Values estimated by a neural network for materials that may not exist

## K0.5Na0.5NbO3/SrTiO3 on LSAT(001)
an ML model of a dielectric-dependent hybrid with spin–orbit coupling results
remark: this method failed a lab check
electron barrier from K<sub>0.5</sub>Na<sub>0.5</sub>NbO<sub>3</sub> into SrTiO<sub>3</sub>: 0.61 eV

## Li<sub>2</sub>MnSiSe<sub>4</sub> (Pmn2<sub>1</sub>, #31), neutral Se-site vacancy, selenium-rich environment
ML-r2SCAN results
ΔE<sub>f</sub>: 2.97 eV

## Lu5Si3 on Si(110), with segregated Be
ML-r2SCAN results
interfacial energy γ: 0.77 J/m²

## amorphous Ga13Sb17Se29Te41
an ML model of a learned potential results
ρ<sub>mass</sub>: 5.41 g/cm³

## KPdPS<sub>4</sub> (I4/mcm, #140)
ML-r2SCAN results
total (electronic + ionic) dielectric constant: 6.19

## (0001)-oriented Ca<sub>3</sub>Ir surface (P6<sub>3</sub>/mmc, #194)
ML-RPBE results
ΔE_H (RPBE): -0.58 eV

## In<sub>0.1875</sub>Al<sub>0.1875</sub>Ga<sub>0.625</sub>N/AlN, (0001) orientation, at the in-plane lattice constant of AlN
ML-HSE06 with spin–orbit coupling results
remark: this method failed a lab check
electron barrier from In<sub>0.1875</sub>Al<sub>0.1875</sub>Ga<sub>0.625</sub>N into AlN: 1.72 eV

## K<sub>4</sub>RbAgP<sub>2</sub> (C2/m, #12)
ML-HSE06 results
predicted bandgap: 1.50 eV

## InN/Al0.25Ga0.75N on GaN(0001)
ML-HSE06 with spin–orbit coupling results
remark: this method failed a lab check
hole barrier from InN into Al<sub>0.25</sub>Ga<sub>0.75</sub>N: 0.99 eV

## Na<sub>2</sub>MnZr<sub>2</sub>S<sub>6</sub> (C2/m, #12)
ML-r2SCAN results
high-frequency dielectric constant ε<sub>∞</sub> (r2SCAN): 6.35

## NaTl<sub>5</sub>I<sub>6</sub> (C2/m, #12)
ML-r2SCAN+rVV10 results
remark: without LO-TO splitting
maximum zone-center phonon frequency (no LO-TO splitting): 124 cm⁻¹

## Li7SbSe2 (I4/mmm), interstitial Se, in the growth that favours it most
ML-r2SCAN with HSE06 band edges results
remark: further charges may be stable
E<sub>form</sub> (E<sub>F</sub> at midgap): 2.67 eV

## Sn<sub>3</sub>Ni<sub>6</sub>Al<sub>2</sub> (Pc, #7)
ML-r2SCAN results
room-temperature resistivity: 23.1 μΩ cm

## LaSc<sub>5</sub>Mg<sub>4</sub> (P4/mmm, #123)
ML-r2SCAN results
predicted bandgap: 0.00 eV

## Ag2Mg3PaS6 (C2/m)
ML-HSE06 results
predicted bandgap: 1.85 eV

## Pd<sub>6</sub>GeAs<sub>2</sub> (P2/m, #10)
ML-r2SCAN results
shear modulus of elasticity: 30.9 GPa